Machine-learning estimates for real and hypothetical materials (not calculations).

ML-r²SCAN with HSE06's shift run on melt-quenched amorphous Al–Hf–La–O (19 at.% Al, 9.5 at.% Hf, 9.5 at.% La and 61.9 at.% O) (remark: a learned potential made the glass; this method failed a lab check) finished: predicted Tauc gap = 5.85 eV
ML-r²SCAN with HSE06's shift run on melt-quenched amorphous Ti–Zr–Al–O (21.8 at.% Ti, 7.8 at.% Zr, 4.4 at.% Al and 65.9 at.% O) (remark: a learned potential made the glass; this method failed a lab check) finished: predicted Tauc gap = 4.14 eV